Machine-learning estimates for known or invented materials (not first-principles results):

crystal	symmetry	case	theory	anharmonic phonon line width in % of frequency (heat-capacity-weighted average)
Sr2Ag3As5Se6S5	P-1	temperature: 300 K	ML-r2SCAN+rVV10	6.6
K4Ba2CdP6N2	Ibam	temperature: 300 K	ML-r2SCAN+rVV10	4.5
copper zinc gallium sulfide (CuZnGaS3)	I212121	temperature: 300 K	ML-r2SCAN	2.0
CrO(TiO4)	Pna21	temperature: 300 K	ML-r2SCAN	5.9
potassium sodium manganese oxide (K2NaMnO4)	Cmc21	temperature: 300 K	ML-r2SCAN+U	7.1
Be2Si2As3P	C2	at 300 K	ML-r2SCAN	0.2
neodymium gallium oxide (NdGaO3)	Pnma	temperature: 300 K	ML-r2SCAN+U	2.4
strontium gallium niobium oxide (Sr2GaNbO6)	C2/m	temperature: 300 K	ML-r2SCAN	3.3
barium lead sulfide (BaPbS2)	R-3m	temperature: 300 K	ML-r2SCAN+rVV10	7.1
beryllium gallium telluride (BeGa2Te4)	R-3m	temperature: 300 K	ML-r2SCAN+rVV10	0.9
gallium chloride (GaCl3)	P63/m	temperature: 300 K	ML-r2SCAN+rVV10	3.8
Cs2P2S6	Immm	at 300 K	ML-r2SCAN+rVV10	4.3
strontium calcium selenide (SrCaSe2)	P-4b2	temperature: 300 K	ML-r2SCAN+rVV10	0.9
YAl3Bi2B2O12	P4mm	temperature: 300 K	ML-r2SCAN	1.9
Sr3AsP	P21/c	at 300 K	ML-r2SCAN+rVV10	2.0
lead yttrium fluoride (Pb3Y4F18)	P-421c	temperature: 300 K	ML-r2SCAN	6.0
CsTh2As2P	P3m1	temperature: 300 K	ML-r2SCAN+rVV10	0.9
La2OTeF2	R-3m	temperature: 300 K	ML-r2SCAN	2.6
Be4Sn3GeAs6P2	P-3	temperature: 300 K	ML-r2SCAN	0.5
LiUO2(BO3)	P21/c	temperature: 300 K	ML-r2SCAN	2.9
Ba3AsP	P63/mmc	temperature: 300 K	ML-r2SCAN+rVV10	4.9
potassium sodium uranium sulfide (K3NaU3S8)	R-3m	temperature: 300 K	ML-r2SCAN+rVV10	2.2
Ba3SrSb2O9	P-1	temperature: 300 K	ML-r2SCAN	6.4
MgBaSiO4	Pnma	temperature: 300 K	ML-r2SCAN+U	3.6
HfAlGa3Se6O2	P-1	at 300 K	ML-r2SCAN	1.7
lithium iridium fluoride (LiIrF5)	C2/c	temperature: 300 K	ML-r2SCAN	6.3
CuNbO4	C2/m	at 300 K	ML-r2SCAN+U	1.9
samarium yttrium oxide (SmYO3)	Pnma	temperature: 300 K	ML-r2SCAN+U	6.6
KBr	Fm-3m	at 300 K	ML-r2SCAN+rVV10	3.3
Ba2Ti16GaFeO35	C2	temperature: 300 K	ML-r2SCAN+U	3.0
KPrGeSe4	P-1	temperature: 300 K	ML-r2SCAN+rVV10	3.3
Ra2SrI6	P-62m	at 300 K	ML-r2SCAN+rVV10	5.8